## tetragonal As7Se7Cl6F (P-42_1m)
ML-HSE06 results
estimated VBM–CBM gap: 2.04 eV

## monoclinic Rb6AcLa3Y2Se12 (P2/m)
ML-HSE06 results
estimated VBM–CBM gap: 2.89 eV

## RbBa2Na3EuBi4 (P-1)
ML-HSE06 results
estimated VBM–CBM gap: 0.49 eV

## orthorhombic Mg3Os2O7 (Pnma)
ML-DD-r2SCANH results
estimated VBM–CBM gap: 1.46 eV

## monoclinic RbMgGaSb2 (C2/m)
ML-HSE06 results
estimated VBM–CBM gap: 0.62 eV

## hexagonal BaSnF2 (P6_3/mmc)
ML-HSE06 results
estimated VBM–CBM gap: 0.00 eV

## tetragonal LiHgPS4 (I-4)
ML-HSE06 results
estimated VBM–CBM gap: 3.27 eV

## monoclinic PaNbI2Br8 (Pm)
ML-HSEsol results
estimated VBM–CBM gap: 1.82 eV

## orthorhombic Y3AsCl3OF9 (Pbcm)
ML-HSE06 results
estimated VBM–CBM gap: 4.27 eV

## tetragonal LaMgPO (P4/nmm)
ML-HSE06 results
estimated VBM–CBM gap: 2.11 eV

## Tl2OsBr4F2 (C2/m)
ML-HSE06 results
estimated VBM–CBM gap: 1.74 eV

## tetragonal ordered Na0.5K0.5MgH3 (P4/mmm)
ML-HSE06 results
estimated VBM–CBM gap: 3.79 eV

## K2Ti2V2PO10 (P21/c)
ML-HSE06 results
estimated VBM–CBM gap: 2.32 eV

## hexagonal MgTi3Sn3O13 (P6_3)
ML-HSE06 results
estimated VBM–CBM gap: 4.19 eV

## monoclinic TlAsO2 (Cc)
ML-HSE06 results
estimated VBM–CBM gap: 3.29 eV

## tetragonal La2Ir2Sn (P4/mbm)
ML-HSE06 results
estimated VBM–CBM gap: 0.00 eV

## monoclinic Cd4(OH)Se3Br (P2_1/m)
ML-HSE06+D3 results
estimated VBM–CBM gap: 1.87 eV

## tetragonal K4CeY3S8 (I4/m)
ML-HSE06 results
estimated VBM–CBM gap: 2.88 eV

## K7LiPb8O12 (P1)
ML-HSE06 results
estimated VBM–CBM gap: 2.25 eV

## rhombohedral AgScTe2 (R-3m)
ML-HSE06 results
estimated VBM–CBM gap: 0.86 eV

## rhombohedral Rh3Se8 (R-3)
ML-HSE06 results
estimated VBM–CBM gap: 0.00 eV

## orthorhombic Dy2SnO5 (Pnma)
ML-GW (G₀W₀@r2SCAN) results
remark: 4f levels left out
estimated VBM–CBM gap: 4.94 eV

## Ga11Hf2V11O48 (P1)
ML-HSE06 results
estimated VBM–CBM gap: 4.53 eV

## orthorhombic Al2SeF4 (Cmcm)
ML-HSE06 results
estimated VBM–CBM gap: 4.01 eV

## orthorhombic CsMgAl2GaP4 (Pmn2_1)
ML-HSE06 results
estimated VBM–CBM gap: 1.97 eV

## orthorhombic TlPbCdBr5 (Pbcm)
ML-HSE06 results
estimated VBM–CBM gap: 3.69 eV

## LuBi5O9 (Cm)
ML-DD-RSH-CAM with spin-orbit coupling results
estimated VBM–CBM gap: 2.94 eV

## MgZrGeO5 (C2/c)
ML-HSE06 results
estimated VBM–CBM gap: 5.49 eV

## orthorhombic Cs2K3Rb4At9 (Amm2)
ML-HSE06 results
estimated VBM–CBM gap: 3.67 eV

## trigonal LaCrTaO6 (P-31c)
ML-HSE06 results
estimated VBM–CBM gap: 2.31 eV

## CsAgSnF6 (P312)
ML-HSE06 results
estimated VBM–CBM gap: 4.61 eV

## rhombohedral As2SnS4 (R-3m)
ML-HSE06+D3 results
estimated VBM–CBM gap: 0.74 eV